Surrogate-model predictions

| crystal | symmetry | case | method | result |
|---|---|---|---|---|
| SiGe | F-43m | interstitial Fe atoms in the +2 charge state, ordered zinc-blende | estimated r2SCAN | migration barrier 0.68 eV |
| HfO2 | P21/c | -1 state of the B interstitial, monoclinic | surrogate HSE06 | migration barrier 1.75 eV |
| HfSiO4 | I41/amd | mobile interstitial Co in charge state +2, zircon-type | estimated r2SCAN | kinetic barrier to long-range diffusion 0.53 eV |
| SrTiO3 | I4/mcm | phosphorus migration by the interstitial mechanism, tetragonal, charge +1 | ML-estimated r2SCAN | long-range migration barrier 1.29 eV |
| Y3Al5O12 | - | interstitial Sr atom with charge +2, garnet | ML-r2SCAN | migration barrier 1.13 eV |
| zincblende InP | - | interstitial vanadium diffusion, singly positive | estimated HSE | migration barrier 1.06 eV |
| CdTe | F-43m | migration of interstitial tantalum, zinc-blende, charge +2 | ML-predicted r2SCAN | migration barrier 1.21 eV |
| SnO | P4/nmm | Pt in interstitial configuration carrying total charge 0, tetragonal | ML-HSE06 | migration barrier 0.88 eV |
| ZnTe | F-43m | migration of interstitial carbon, zinc-blende, charge -2 | ML-r2SCAN | migration barrier 0.83 eV |
| SnO2 | - | interstitial Fe atoms [+2], rutile | ML-predicted HSE06 | migration barrier 0.53 eV |
| InGaAs2 | - | Ru interstitial [+3], ordered zinc-blende | estimated r2SCAN | diffusion barrier 1.11 eV |
| BN | P63/mmc | interstitial Cr atom [0], hexagonal | surrogate r2SCAN | long-range migration barrier 0.24 eV |
| CoSi2 | Fm-3m | vacancy-mediated Pd diffusion, fluorite-type, on Si's site, paired with a vacancy of Si | ML-estimated r2SCAN | migration energy 1.86 eV |
| ZrO2 | - | Si in interstitial configuration, q = 0, tetragonal | estimated r2SCAN | rate-limiting migration barrier 1.33 eV |
| BAs | F-43m | mobile interstitial Cd in the 0 charge state, zinc-blende | surrogate r2SCAN | migration energy 1.24 eV |
| germanium | - | interstitial Ag with charge +2 | ML-HSE06 | migration energy 0.51 eV |
| ZnS | F-43m | interstitial Ta diffusion, zinc-blende, charge +4 | ML-estimated r2SCAN | hopping barrier for long-range diffusion 1.67 eV |
| Si | - | Si-site C with an adjacent Si vacancy [-1], diamond-cubic | ML-estimated r2SCAN | kinetic barrier to long-range diffusion 2.62 eV |
| rock-salt MgO | - | interstitial I atom [-1] | ML-r2SCAN | migration enthalpy 1.79 eV |
| cuprite Cu2O | - | mobile interstitial C carrying total charge +4 | ML-predicted HSE06 | rate-limiting migration barrier 1.4 eV |
| MoS2 | P63/mmc | migration of interstitial W, bulk 2H, charge +3 | estimated r2SCAN | migration barrier 1.41 eV |
| anatase TiO2 | - | interstitial Pd atoms carrying total charge +4 | ML-r2SCAN | migration barrier 1.57 eV |
| zinc-blende AlAs | - | N on interstitial sites with charge -2 | ML-predicted r2SCAN | kinetic barrier to long-range diffusion 1.61 eV |
| GaSb | - | interstitial Ru atoms in charge state +4, zinc-blende | ML-predicted r2SCAN | long-range migration barrier 1.46 eV |